Formula  Space group  Functional  Conduction-band density-of-states effective mass [m_e]
Sr4GeP4  P42/nmc  ML-r2SCAN+rVV10  0.71
Co3SnTe6P12O44  #2  ML-r2SCAN+U  9.2
TbCe2BrCl2O12  #166  ML-r2SCAN+U  31
C5H5ICdN3O2  #14  ML-r2SCAN+rVV10  9.3
CaTeSe3  #33  ML-r2SCAN+rVV10  1.06
LuNb2O4  #160  ML-r2SCAN+U  6.1
AuNb(PO4)2  C2/m  ML-r²SCAN  2.8
Ba2SrPbS4  P2/m  ML-r2SCAN+rVV10  0.76
Gd2Nb3O8C2  Pnnm  ML-r²SCAN  6.5
Cs6TaAs3O  #198  ML-r2SCAN+rVV10  0.75
TmSc(BO3)2  #148  ML-r²SCAN  3.9
NaRa2AtO6  #13  ML-r²SCAN  0.55
Tl2ZrW3O12  #5  ML-r²SCAN  5.5
NiBe5(PO4)6  #1  ML-r2SCAN+U  11.1
SrP6N12H4  #42  ML-r²SCAN  0.88
La3Te4Br  Pnma  ML-r2SCAN+rVV10  0.49